Rough figures, taken from calculations and perturbed at random

| compound | space group | case | method | remark | result |
|---|---|---|---|---|---|
| monoclinic ZrO₂ | - | F–C complex (Fᵢ–C_O) | approximate HSE06 | C_O–F_i(+3) can rearrange into a lower defect; C_O–F_i(+2) can rearrange into a lower defect; C_O–F_i can rearrange into a lower defect | transition level below conduction band (+3/+2) 2.07 eV |
| diamond cubic Si | - | Fe interstitial defect (Feᵢ) | approximate HSE06 | - | transition level below conduction band (+1/0) 0.23 eV |
| cubic Y₂O₃ | Ia-3, No. 206 | Ge–Al complex (Ge_Y–Al_Y) | approximate HSE06 | - | transition level below conduction band (+1/-1) 1.76 eV |
| fluorite CaF₂ | - | Na–Na complex (Na_Ca–Na_Ca) | approximate HSE06 | - | transition level below conduction band (0/-1) 8.45 eV |
| anatase TiO2 | I41/amd | Al on Ti's site next to Nb on Ti's site | approximate HSE06 | - | transition level below conduction band (+1/0) 2.77 eV |
| cubic InP | F-43m, No. 216 | H–N complex (Hᵢ–N_P) | approximate HSE06 | at or just beyond a band edge in HSE06 | transition level below conduction band (0/-1) 0.15 eV |
| hexagonal La₂O₃ | - | vacancy–Ge complex (v_La–Ge_La) | approximate HSE06 | the host may rearrange around Ge_La–v_La(+1); the host may rearrange around Ge_La–v_La(0); Ge_La–v_La can rearrange into a lower defect | transition level below conduction band (+1/0) 4.15 eV |